These calculated values have been blurred a little, so none is exact.

We consider Al replacing Zn adjacent to an O vacancy defect in GaInO4Zn (P2/m, no. 10, an ordered alloy), for which the approximate HSE06 hybrid DFT metastable (+2/+1) thermodynamic transition level below the conduction band edge is 1.34 eV.
With exchange and correlation described by approximate HSE06 hybrid DFT, the highest TS energy among impurity hops for Vac_Sc-mediated Zr_Sc diffusion in bixbyite O3Sc2 (2- charge state) is 3.6 eV.
If approximate HSE06 hybrid DFT is used for gallium substituted for germanium or silicon at the interface of Ge grown on Si(111) (1.95×10¹⁴ per cm²), the resulting partitioning energy (bulk Ge minus bulk Si) is about -0.7 eV.
Note that the approximate HSE06 (Ansatz, on a learned potential's structure, mesh ang: 23) energy of segregation per defect for a Σ3(111) grain boundary in Mo with its tight atom taken out is -3.80 eV.
Our approximate r²SCAN+rVV10 estimate of the work of separation per unit area for Ta2B(001) grown on CrB(010) is 6.42 J m⁻².
As for Vac_Si-mediated N_Si diffusion in 3C-CSi (1+ charge state, unpaired electrons: 2) (remark: In r2SCAN a form with the empty site further from the guest, or the host further rearranged, lies up to 0.4 eV below the lowest compact form; In r2SCAN the search met a form with two or more host atoms on other elements' sites, 6.0 eV under the path's top; The r2SCAN search in 128 sites also met a path whose top is at only about 4.5 eV), the highest TS energy among impurity hops with approximate r2SCAN meta-GGA comes out at 5.31 eV.
Approximate r²SCAN+rVV10 with HSE06 band edges predicts the conduction band offset (Y3TaO7 relative to CdP2) for CdP2(100) with an Y3TaO7(010) overlayer to be 0.61 eV.
For a system consisting of SrTe(100) with a BaSe3(001) overlayer, the approximate r²SCAN+rVV10 with HSE06 band edges valence band offset (BaSe3 relative to SrTe) is about -0.7 eV.
If you need the association energy ((O_C–Vac_C)^+2 formed from O_C^+1 + Vac_C^+1, energy released on pairing) for O on C's site next to a vacancy of C in C (Fd-3m), approximate r2SCAN meta-GGA gives 4.3 eV.
Within approximate HSE06 hybrid DFT, the migration barrier within the (0 0 1) plane for Pt hopping between interstitial positions in rhombohedral FOY (neutral charge state) comes to 1.9 eV.
